Estimates for ideal, clean interfaces

We ran ML-estimated r²SCAN+rVV10 on Y2Ti2O7(100) covered by TaON(100) and found that its work per unit area to separate the interface into two free surfaces is 1.88 J m⁻².
When Pt2B(10-10) covered by Rh(111) is calculated with ML-estimated r²SCAN+rVV10, the work per unit area to separate the interface into two free surfaces is 4.14 J m⁻².
When MgS(100) covered by CaHI(001) is calculated with ML-estimated r²SCAN+rVV10, the work per unit area to separate the interface into two free surfaces is 0.21 J m⁻².
We ran ML-estimated r²SCAN+rVV10 on cubic SrZrO3(100) covered by V3S(100) (remark: this method failed a lab check: work of separation) and found that its work per unit area to separate the interface into two free surfaces is 2.07 J m⁻².
When Tl2PtCl6(100) covered by NbAs2(20-1) is calculated with ML-estimated r²SCAN+rVV10 (remark: this method failed a lab check: work of separation), the work per unit area to separate the interface into two free surfaces is 0.45 J m⁻².
We ran ML-estimated r²SCAN+rVV10 on Co(0001) deposited on anti-CdI2-structured Ta2C(0001) (remark: this method has passed no lab check, and failed one on pairs that react) and found that its reversible work per unit area to separate the interface into two free surfaces is 5.59 J m⁻².
We ran ML-estimated r²SCAN+rVV10 on Fm-3m HfN(100) on C2/m TaAs2(10-1) and found that its work per unit area to separate the interface into two free surfaces is 2.02 J m⁻².
When YOF(0001) covered by HfC(100) is calculated with ML-estimated r²SCAN+rVV10 (remark: this method failed a lab check: work of separation), the work per unit area to separate the interface into two free surfaces is 0.92 J m⁻².